Estimated by a model fitted to DFT

According to ML-HSE06, C on the As sublattice as a nearest neighbour of an extra Cu atom between lattice sites in ZB GaAs has a complex binding energy for total charge 0 of 0.53 eV. At the ML-predicted HSE06 level, the first-neighbour pair formed by S occupying one O site and P on the O sublattice in alpha-quartz SiO2 shows a fixed-charge binding energy (q = -1) of 0.55 eV. According to surrogate HSE06, the Mo_Ti-H_i complex in tetragonal SrTiO3 in I4/mcm has an association energy for Mo_Ti(0) + H_i(+1) → Mo_Ti–H_i(+1) of -0.03 eV. According to ML-HSE06, O at a Sn site beside Cd replacing a Sn atom in rutile SnO2 has an energy released by the reaction Cd_Sn(-2) + O_Sn(0) → Cd_Sn–O_Sn(-2) of 0.74 eV.